# Machine-learning estimates for materials that may not exist

[ML-HSE] Ca10Sn6F (I-42m): estimated energy gap = 0.00 eV
[ML-r2SCAN+rVV10 with HSE06 band edges] Ta(110) (Im-3m)/Bi2Te2S(0001) (R-3m) interface (remark: this method failed a lab check): n-type SBH = -0.68 eV
[ML-HSE] Ba3(BO3)P (#194), Y_Ba (remark: further charges may be stable): trap level E_t − E_v (0/+) = 2.22 eV
[ML-r²SCAN] GdAuTe2 (P-421m), (001) surface: ionization potential (IP) = 5.20 eV
[ML-r²SCAN] Ca3PbF8 (#139) (remark: without LO-TO splitting): highest Γ-point phonon frequency = 379 cm-1
[ML-r2SCAN+rVV10] melt-quenched amorphous Sb–C–N (93 at.% Sb, 3 at.% C and 4 at.% N, ρ = 2.479 g/cm³) (remark: a learned potential made the glass): elastic modulus = 49.0 GPa
[ML-r²SCAN] KPd4N4 (#87): ΔH_f = 0.12 eV/atom
[ML-r2SCAN+rVV10 with HSE06 band edges] Tm(10-10) (P6_3/mmc)/ZnAl2O4(100) (Fd-3m) interface (remark: this method failed a lab check; 4f levels left out): n-type SBH = 1.65 eV